Estimates, from a fitted model

Columns: ML-estimated coefficient of linear thermal expansion [10⁻⁶/K]; ML-estimated elastic modulus E [GPa]; ML-estimated hardness [GPa]; ML-estimated thermal conductivity [W/(cm K)]; ML-estimated enthalpy of formation [eV per atom]
YFe$_{0.68}$Si$_{2.817}$Ge$_{0.313}$ 11.1 193 8.8 0.073 -0.55
Ti4FeS3 11.6 186 5.3 0.0419 -1.2
Ca$_{9}$AlAs$_{5}$P$_{2}$ 14.9 71 3.97 0.0155 -1.3
La$_{0.03}$Yb$_{0.97}$VO$_{4}$ 5.2 149 7.7 0.0403 -3.1
Ta$_{0.46}$Fe$_{1.54}$P 10.2 295 11.9 0.0421 -0.59
LaFe$_{4}$Pt$_{8}$ 10.5 209 5.4 0.133 -0.42
YCu$_{5}$Sn$_{2}$Pd$_{6}$ 14.2 140 5.6 0.225 -0.45
YSiBO$_{5}$ (P3$_{1}$) 6.7 222 11.1 0.0480 -3.4
Sc$_{2}$MnSi$_{2}$Rh$_{5}$ 10.7 225 8.5 0.122 -1.0
Ti2SnC0.7O0.3 10.0 194 4.12 0.195 -1.0
K2CaF4 25.9 51 0.71 0.0329 -3.5
Mo$_{3}$Pb$_{2}$O$_{8}$ 9.3 114 5.5 0.0300 -1.8
Yb$_{2}$FeN$_{2}$ 12.3 157 8.5 0.0482 -1.2
F₂H₈MnS₄ 22.2 19.9 1.00 0.0146 -0.75
TbAgSn (P-62m) 14.3 108 2.85 0.0217 -0.62
FeIn 16.2 113 3.63 0.099 0.02